monoclinic BiK$_2$O$_6$U in P2$_1$/c | ML-r²SCAN | predicted E$_g$: 0.74 eV
orthorhombic Al$_2$LiRh in Cmcm | ML-r²SCAN | predicted E$_g$: 0.00 eV
Sc2Ir3Al in Cmmm | ML-r²SCAN | predicted E$_g$: 0.00 eV
tetragonal BaCu$_2$La$_2$N$_3$ in I4/mmm | ML-r²SCAN | predicted E$_g$: 0.00 eV
orthorhombic BaMgS$_4$SeSnSr$_2$ in Cmc2$_1$ | ML-TASK | predicted E$_g$: 2.38 eV
C12H8O2 in P21/c | ML-r²SCAN | predicted E$_g$: 2.52 eV
orthorhombic Sb$_4$Sc$_5$Se in Immm | ML-r2SCAN+rVV10 | predicted E$_g$: 0.00 eV
cubic RhSbZr in F-43m | ML-r²SCAN | predicted E$_g$: 1.33 eV
hexagonal As$_6$Mn$_8$SbSn in P-6m2 | ML-r²SCAN | predicted E$_g$: 0.00 eV
orthorhombic MnTa$_{24}$W$_7$ in Fmmm | ML-r²SCAN | predicted E$_g$: 0.00 eV
orthorhombic Ge$_7$Ni$_7$Re$_7$Zr$_2$ in Imm2 | ML-r²SCAN | predicted E$_g$: 0.00 eV
rhombohedral Ir$_8$LaSr$_3$ in R3m | ML-r²SCAN | predicted E$_g$: 0.00 eV
SrMgPtO4 in Pnma | ML-r²SCAN | predicted E$_g$: 1.73 eV
α-Mn-type Hf$_5$Re$_{24}$ | ML-r²SCAN | predicted E$_g$: 0.00 eV
cubic GaHfRh$_2$ in Fm-3m | ML-r²SCAN | predicted E$_g$: 0.00 eV
D88 Si$_3$Ti$_5$ | ML-r²SCAN | predicted E$_g$: 0.00 eV
tetragonal AsBaSm in P4/nmm | ML-r2SCAN+rVV10 (remark: 4f levels left out) | predicted E$_g$: 0.00 eV
K2LiScI6 in P-1 | ML-r2SCAN+rVV10 | predicted E$_g$: 2.53 eV
rhombohedral Cr$_3$Se$_4$Zr in R-3m | ML-r2SCAN+rVV10 | predicted E$_g$: 0.00 eV
Ba3IrIn in R3m | ML-r²SCAN | predicted E$_g$: 0.00 eV
rhombohedral Al$_7$CdTa$_{48}$Zn$_8$ in R-3 | ML-r²SCAN | predicted E$_g$: 0.00 eV
hexagonal BiCsInNiSb in P6$_3$/mmc | ML-r2SCAN+rVV10 | predicted E$_g$: 0.00 eV
monoclinic N$_7$Rh$_2$V in Cc | ML-r2SCAN+rVV10 | predicted E$_g$: 0.00 eV
monoclinic Am$_7$Fr$_8$Li$_8$NdO$_{24}$ in Pc | ML-r²SCAN (remark: 4f levels left out) | predicted E$_g$: 0.11 eV
orthorhombic Cl$_8$Na$_5$V in Cmmm | ML-r2SCAN+U+rVV10 | predicted E$_g$: 1.66 eV
hexagonal Ca$_5$P$_{12}$Ru$_{19}$ in P-62m | ML-r²SCAN | predicted E$_g$: 0.00 eV
hexagonal Cd$_2$Ti in P6/mmm | ML-r²SCAN | predicted E$_g$: 0.00 eV
rhombohedral Cr$_3$S$_{14}$SnY$_5$ in R-3m | ML-r²SCAN | predicted E$_g$: 0.88 eV
hexagonal In$_5$Li$_2$Ni$_2$ in P-62m | ML-r2SCAN+rVV10 | predicted E$_g$: 0.00 eV
tetragonal Cd$_8$Cu$_{16}$SiSn$_7$Te$_{32}$ in I-42m | ML-r2SCAN+rVV10 | predicted E$_g$: 0.23 eV
cubic Ge$_4$La$_8$O$_{47}$SSi$_{12}$ in Fd-3m | ML-r2SCANh | predicted E$_g$: 5.14 eV
triclinic CoCu$_2$Mn$_6$Ni$_3$Si$_8$Zn$_4$ in P1 | ML-r²SCAN | predicted E$_g$: 0.00 eV